Surrogate-model predictions

crystal & method & remark & work of separation W_sep [J m-2] \\
\hline
bcc Cr (110) on a perovskite SrBiO3 (010) substrate & estimated r2SCAN+rVV10 & this method failed a lab check: work of separation & 4.05 \\
Sn (100) deposited on SiO2 (001) (α-cristobalite type) & estimated r2SCAN+rVV10 & this method failed a lab check: a work of adhesion's change between two substrates & 1.15 \\
tetragonal CrO2 (100) on a tetragonal Ni3P (100) substrate & estimated r2SCAN+rVV10 & - & 2.24 \\
P-421c Pd4S(110) on Pnma PtGe(011) & estimated r2SCAN+rVV10 & - & 3.17 \\
CsCl-type TbZn (100) on a 413 MAX phase AlTi4N3 (0001) substrate & estimated r2SCAN+rVV10 & - & 3.65 \\
F-43m CuI(110) on F-43m BN(110) & estimated r2SCAN+rVV10 & - & 0.27 \\
Fm-3m Pt(110) on Pm-3m ScPt3(111) & estimated r2SCAN+rVV10 & - & 3.94 \\
hexagonal ScB2 (11-20) on a tetragonal Mo2B (001) substrate & estimated r2SCAN+rVV10 & - & 4.5 \\